orthorhombic K₂HgTe₂ [Ibam]; ML-r2SCAN+rVV10; average elastic wave velocity vm 1.40 km/s
tetragonal MgZnGe₂P₄ [I4̄], at 300 K; ML-r2SCAN+rVV10; thermal diffusivity α (lattice only) 13.4 mm²/s
tetragonal AgBa₄Ga₂B₈O₁₈Br₃ [P4₂nm]; ML-r2SCAN + SOC; valence-band spin-splitting energy 0.02 meV
orthorhombic AuNi₅Zn₆ [Immm]; ML-DFT (r2SCAN); ε″ (interband, 0.75 eV) 23.4
tetragonal Li₃ScCu₄AgHg [P4/nmm]; ML-DFT (r2SCAN); reflectivity for light of wavelength 450 nm 51.5 %
tetragonal HfPt₂Cu [P4/mmm]; ML-DFT (r2SCAN); Fermi-level density of states 0.290 per eV per atom
orthorhombic Ti₄Al₂Fe₃Co₂Pt₉ [Cmm2]; ML-DFT (r2SCAN); rms Fermi velocity ⟨v_F²⟩^(1/2) 3.28 ×10⁵ m/s
triclinic Pb₂HgO₂(SO₄) [P1̄]; ML-r2SCAN+rVV10; elastic constant C33 72 GPa
ZrCo4Ge6 [I-42m]; ML-DFT (r2SCAN); E 164 GPa
SiC (110) [F4̄3m]/trigonal P (101̄0); ML-r2SCAN+rVV10; interface dipole Δ 0.09 eV
GaN (101̄0) contacted by NbC; ML-r2SCAN with HSE06 band edges (remark: this method failed a lab check); p-SBH 2.39 eV
cubic SeTi [P2₁3], neutral V_Se, Se-rich; ML-DFT (r2SCAN); defect formation energy without geometry optimisation 4.42 eV
bcc W (110)/cubic SiC₂N₄ (110), coincidence cell 3; ML-r2SCAN+rVV10; shortest interfacial contact distance 2.06 angstrom
UCd2Os2Pb4Br6 [P1]; ML-r2SCAN+rVV10; predicted minimum direct band gap with spin-orbit coupling 0.66 eV
Ba4CdTe2O3 [P212121]; ML-DFT (r2SCAN); vibrational part of the static dielectric constant 10.2
hexagonal Y₂TeSe [P6₃/mmc]; ML-DFT (r2SCAN); elastic constant C12 49 GPa
tetragonal Sr₂MgAl₆ [P4̄2₁m]; ML-DFT (r2SCAN) (remark: probably metallic, and in good metals electrons carry most of the heat); lower limit of lattice thermal conductivity 0.89 W m⁻¹ K⁻¹
trigonal YAl₂F₉ [P3̄m1], (0001) facet; ML-DFT (r2SCAN); height of occupied surface states above the valence-band maximum (VBM) 1.18 eV
SrAgAu2Ga2 [P-3m1]; ML-DFT (r2SCAN); ρλ along the worst axis 74 ×10⁻¹⁶ Ω m²
monoclinic SrMg₃Nb₃VSn₆ [C2/m]; ML-DFT (r2SCAN); ratio of bulk modulus to shear modulus 1.55
orthorhombic TaWNiPd [Cmmm]; ML-DFT (r2SCAN); reflectivity for light of wavelength 650 nm 59.9 %
monoclinic HfMgAl [C2/m]; ML-DFT (r2SCAN); ε″ (interband, 0.5 eV) 43.7
monoclinic Al₂₆Zn₃In₁₈Ag₁₅Pd₄ [C2/m]; ML-DFT (r2SCAN); elastic constant C12 57 GPa
Pt(001) on SrMoO4(001) (scheelite structure); ML-r2SCAN+rVV10; vertical distance across the interface 2.02 angstrom
Pt3In2Sn [Cmcm]; ML-DFT-PBEsol; E 118 GPa
orthorhombic FrK₄Cl₅ [Immm]; ML-DFT (r2SCAN); r²SCAN energy gap without spin-orbit interaction 5.34 eV
monoclinic Sc₃PSe₆ [P2₁/m]; ML-r2SCAN+rVV10 shifted to the HSE06 gap; birefringence (λ = 589 nm) 0.67
trigonal RbTlMgCl₆ [P312]; ML-r2SCAN+rVV10; predicted band gap with SOC 2.88 eV
tetragonal NaCoF₄ [P4/nmm], at 300 K; ML-r2SCAN+U; lattice thermal conductivity κL 1.98 W m⁻¹ K⁻¹
orthorhombic LiBPbS₃ [Cmcm]; ML-r2SCAN+rVV10 shifted to the HSE06 gap; long-wavelength birefringence 0.28
monoclinic Bi₇Sn₂Ge₂ [C2/m]; ML-DFT (r2SCAN); real dielectric function ε1(633 nm) -27.4
AgLiPrNbO5 [P4/nmm]; ML-DFT (r2SCAN); band center of the strongest IR absorption 357 cm⁻¹